Surrogate-model predictions

Calculations on the chromium(110)/MgPd(110) interface with estimated r2SCAN+rVV10 yield an interface separation energy of 3.03 J/m2.
Calculations on the YPd$_{3}$(111)/copper diselenide (010) interface with estimated r2SCAN+rVV10 yield an interface separation energy of 2.01 J/m2.
With estimated r2SCAN+rVV10, we obtain for the titanium nitride (100)/dirhodium phosphide (100) interface an interface separation energy of 3.16 J/m2.
Calculations on the dysprosium dihydride (111)/radium(100) interface with estimated r2SCAN+rVV10 yield an interface separation energy of 0.73 J/m2.
Calculations on the yttrium sesquicarbide (110)/PZT 50/50 (100) [perovskite (110)] interface with estimated r2SCAN+rVV10 (remark: this method failed a lab check: work of separation) yield an interface separation energy of 2.53 J/m2.
Calculations on CuPd(110)/Ga-terminated 211 MAX-type Ti$_{2}$GaC(0001) with estimated r2SCAN+rVV10 (remark: this method has passed no lab check, and failed one on pairs that react) yield a work of interfacial separation per unit area of 3.61 J/m2.
With estimated r2SCAN+rVV10, we obtain for the dimolybdenum boride (001)/gallium arsenide (100) interface (remark: this method failed a lab check: work of separation) an interface separation energy of 3.6 J/m2.
With estimated r2SCAN+rVV10, we obtain for the tantalum nitride (10$\bar{1}$0) [P$\bar{6}$m2]/LaZn$_{5}$(10$\bar{1}$0) interface an interface separation energy of 2.19 J/m2.